These calculated values have been blurred a little, so none is exact

1. HfO2 (space group Pca21), nearest-neighbor pair of Ti on the Hf site and Sc at a Hf site: approximate HSE06 (remark: the host may rearrange around Sc_Hf–Ti_Hf(+1); the host may rearrange around Sc_Hf(+1)) binding energy of the complex formed via Sc_Hf(+1) + Ti_Hf(0) → Sc_Hf–Ti_Hf(+1) -0.35 eV